# Predictions of a model fitted to DFT for possibly hypothetical materials

[ML-r2SCAN+D4] Li₂WS₄ (space group I4̄2m): E_form = -0.93 eV/atom